Surrogate-model predictions

ML-estimated r2SCAN+rVV10 run on cubic VH2(111) on hexagonal Sc5Si3(0001) finished: work of separation = 2.2 J/m2
ML-estimated r2SCAN+rVV10 run on hexagonal ThIr5(0001) on cubic PrH2(111) finished: work of separation = 3.7 J/m2
ML-estimated r2SCAN+rVV10 run on P63/mmc Zn(0001) on P-1 Ca2V2O7(100) (remark: this method failed a lab check: work of separation) finished: work of separation = 0.8 J/m2
ML-estimated r2SCAN+rVV10 run on cubic Ti3InN(111) on cubic LaNi2(111) finished: work of separation = 2.5 J/m2
ML-estimated r2SCAN+rVV10 run on I41md NbAs(001) on P42/nmc ZrO2(100) (remark: this method failed a lab check: work of separation) finished: work of separation = 2.7 J/m2
ML-estimated r2SCAN+rVV10 run on tetragonal NbP(001) on tetragonal Ba3TiS5(001) (remark: this method failed a lab check: work of separation) finished: work of separation = 1.2 J/m2
ML-estimated r2SCAN+rVV10 run on P4/mmm NbIr(100) on P21/m In6S7(100) (remark: this method failed a lab check: work of separation) finished: work of separation = 2.8 J/m2
ML-estimated r2SCAN+rVV10 run on P63/mmc La(0001) on C2/m Ni3Sn4(001) finished: work of separation = 2.5 J/m2